Approximate values from a learned model for possibly hypothetical materials (not first-principles results):

Task: estimate the ML-DFT (r2SCAN) result for Sr2AlTaO6 (space group Fm-3m) (at 300 K).
Answer: isotopically pure lattice thermal conductivity 9.3 W/(m K)

Q: What does ML-DFT (r2SCAN) give for LiCoC (space group Pnma)?
A: The shear modulus is 65 GPa.

Q: What does ML-r2SCAN+rVV10 with HSE06 band edges give for hexagonal WS2(0001) with an orthorhombic AlGaN2(110) [wurtzite (10-10)] overlayer?
A: The valence offset (film less substrate) is -1.14 eV.

Q: What does ML-r2SCAN+rVV10 give for Cs4Ru2OCl10 (space group I4/mmm)?
A: The hole mass is 5.4 m_e.

Q: What does ML-r2SCAN, quasi-harmonic to first order give for La3Zn2Si2 (space group Immm)?
A: The mean linear thermal expansion at 300 K by r2SCAN is 11.5 10⁻⁶/K.

Task: estimate the ML-DD-RSH-CAM result for a vacant oxygen site in Sr3As6O6N8 (space group P-3) (remark: further charges may be stable).
Answer: transition level above valence band (+1/0) 1.68 eV

Q: What does ML-DFT (r2SCAN) give for TaBe12 (space group I4/mmm)?
A: The bulk modulus is 143 GPa.

Q: What does ML-DFT (r2SCAN) give for Ba2Pd4Ga3Si (space group P-4m2)?
A: The plasma frequency is 4.12 eV.

Q: What does ML-r2SCAN+rVV10 give for InSb10As21Se42S6 (space group Pnma)?
A: The predicted band gap is 0.93 eV.

Q: What does ML-r2SCAN+rVV10 give for the trigonal La2O2S(01-11)/tetragonal PdS(001) interface (remark: this method failed a lab check)?
A: The work of separation is 0.89 J/m².

Q: What does an ML model of a dielectric-dependent hybrid with spin–orbit coupling give for K0.5Ag0.5NbO3/AgNbO3 on SrGeO3(001) (remark: this method failed a lab check)?
A: The electron barrier from the first layer into the second is -0.04 eV.

Task: estimate the ML-r2SCAN+rVV10 result for B0.63Si0.19Li0.18Ox glass (remark: a learned potential made the glass).
Answer: Young's modulus 41.7 GPa

Task: estimate the ML-r2SCAN+rVV10 result for Cu(001) on RhSi(110) (FeSi structure) (remark: this method failed a lab check).
Answer: work of separation 3.00 J/m²

Q: What does ML-r2SCAN+rVV10 give for GeSbTe(0001) surface (space group P-3m1)?
A: The surface energy is 0.18 J/m2.

Task: estimate the ML-r2SCAN with HSE06 band edges result for a vacant oxygen site in La2OSeF2 (space group R-3m) (remark: further charges may be stable).
Answer: transition level above valence band (0/-1) 3.22 eV

Q: What does ML-HSE06 with spin–orbit coupling give for the InAs–In0.75Al0.25As0.6875P0.3125 heterointerface, coherently strained to (001)-oriented InP (remark: this method failed a lab check)?
A: The hole barrier from the first layer into the second is 0.37 eV.

Task: estimate the ML-DFT (r2SCAN) result for AcLaGd3PtRh3 (space group R-3m).
Answer: formation energy -0.82 eV/atom

Task: estimate the ML-r2SCAN+rVV10 with HSE06 band edges result for a bct In(110)/orthorhombic SiSe2(110) stack (remark: this method failed a lab check).
Answer: electron barrier 0.43 eV

Q: What does ML-r2SCAN+rVV10 with HSE06 band edges give for Ir(111) on NaTaO3(120) (orthorhombic perovskite structure)?
A: The electron barrier is 0.86 eV.

Task: estimate the ML-DFT (r2SCAN) result for Ca2ErRuO6 (space group P21/c) (at 300 K).
Answer: isotopically pure lattice thermal conductivity 4.0 W/(m K)

Task: estimate the ML-r2SCAN+rVV10 with HSE06 band edges result for P4/mbm V3B2(100) on C2/c Rb2PaF7(11-1) (remark: this method failed a lab check).
Answer: electron barrier 0.51 eV

Q: What does ML-r2SCAN+rVV10 give for BiCuMo2O8(11-1) surface (space group C2/m)?
A: The ionization potential is 5.96 eV.

Task: estimate the ML-r2SCAN+rVV10 result for the α-GaF3(0001)/cubic ZnTe(100) interface (remark: this method failed a lab check).
Answer: work of separation 1.00 J/m²

Task: estimate the ML-HSE06 with spin–orbit coupling result for the GaP–In0.5Al0.5As0.5625P0.4375 heterointerface, coherently strained to (001)-oriented InP (remark: this method failed a lab check).
Answer: electron barrier from the first layer into the second 0.39 eV

Q: What does ML-r2SCAN+rVV10 with HSE06 band edges give for the PdTe2/monolayer HfSe2 junction (remark: this method failed a lab check)?
A: The electron barrier is 0.27 eV.

Task: estimate the ML-DFT (r2SCAN) result for LaF3 (space group P2/m).
Answer: static dielectric constant 14.1

Task: estimate the ML-DFT (r2SCAN) result for a molybdenum atom occupying a gallium lattice site in Ga2O3 (space group C2/m) (remark: further charges may be stable).
Answer: transition level above valence band (+1/0) 3.20 eV

Task: estimate the ML-r2SCAN+D4 result for La2Hf2TaSbO12(010) surface (space group Pc).
Answer: surface energy 1.39 J/m2

Q: What does ML-hybrid DFT (HSE06) give for Li9Cr2Ag4Mo3I6Br30 (space group C2/m)?
A: The predicted band gap is 0.17 eV.

Task: estimate the ML-hybrid DFT (HSE06) result for Ga2OF2 (space group P-3m1).
Answer: predicted band gap 3.57 eV

Q: What does ML-DFT (r2SCAN) give for the (031) surface of Sc3PdSi3 (space group Pnma)?
A: The surface energy is 1.58 J/m2.

Q: What does ML-r2SCAN+rVV10 with HSE06 band edges give for tetragonal CuAlS2(101) with a cubic ErAuSn(100) overlayer (remark: 4f levels left out)?
A: The valence offset (film less substrate) is 1.75 eV.